# Values estimated by a neural network for real and hypothetical materials (not simulated directly)

When KLi2VS4 (space group I4mm) is calculated with ML-r2SCAN+rVV10, the effective mass of electrons is 2.25 m₀.
When CuBe2AlTe4 (space group #121) is calculated with ML-r2SCAN+rVV10, the effective mass of electrons is 0.41 m₀.
When GeClF (space group #198) is calculated with ML-r2SCAN, the effective mass of electrons is 1.63 m₀.
We ran ML-r2SCAN+rVV10 on C6H14Cl6N2Pt (space group R-3m) and found that its effective mass of electrons is 2.62 m₀.
When La2BiAsO6 (space group #36) is calculated with ML-r2SCAN, the effective mass of electrons is 1.25 m₀.
When Ca2ScO2(PO4) (space group #15) is calculated with ML-r2SCAN, the effective mass of electrons is 2.68 m₀.
We ran ML-r2SCAN+rVV10 on TlZn6Se4Br5 (space group #87) and found that its effective mass of electrons is 0.47 m₀.
We ran ML-r2SCAN on CaAu2O4 (space group #88) and found that its effective mass of electrons is 2.59 m₀.
When FeGa2S5 (space group #13) is calculated with ML-r2SCAN+rVV10, the effective mass of electrons is 3.3 m₀.
We ran ML-r2SCAN+rVV10 on ThSnGeSeS5 (space group #31) and found that its effective mass of electrons is 0.61 m₀.
When Ce6In2BH3S15 (space group #14) is calculated with ML-r2SCAN, the effective mass of electrons is 39 m₀.
We ran ML-r2SCAN on ordered InSe0.5S0.5 (space group #156) and found that its effective mass of electrons is 0.201 m₀.
When Pd2PO6 (space group #2) is calculated with ML-r2SCAN+rVV10, the effective mass of electrons is 3.4 m₀.
We ran ML-r2SCAN+rVV10 on Ba4LaYSc2S10 (space group P1) and found that its effective mass of electrons is 0.73 m₀.
We ran ML-r2SCAN on NaSrLiSnF6 (space group C2/c) and found that its effective mass of electrons is 1.14 m₀.
When Li2BeThS4 (space group #10) is calculated with ML-r2SCAN+rVV10, the effective mass of electrons is 0.70 m₀.
When KV10S15 (space group Cmce) is calculated with ML-r2SCAN+U, the effective mass of electrons is 6.9 m₀.
When C3H7CaNO6 (space group Pna21) is calculated with ML-r2SCAN+U+rVV10, the effective mass of electrons is 6.3 m₀.
When Li2Ag2PuO4 (space group #12) is calculated with ML-r2SCAN, the effective mass of electrons is 8.8 m₀.
When La3NTe3 (space group C2/m) (carriers: electrons) is calculated with ML-HSE06 with spin-orbit coupling where it matters, over all directions, the effective mass of electrons is 0.65 m₀.
When Ba2TaMoO6 (space group #225) is calculated with ML-r2SCAN+U, the effective mass of electrons is 0.63 m₀.
When Cu8Fe2O5(AsO4)4 (space group #5) is calculated with ML-r2SCAN+U, the effective mass of electrons is 12.8 m₀.
When Y3Tm2Ta9Cu2O31 (space group Pm) is calculated with ML-r2SCAN, the effective mass of electrons is 1.42 m₀.
We ran ML-r2SCAN on InAl2CrS6 (space group #15) and found that its effective mass of electrons is 2.53 m₀.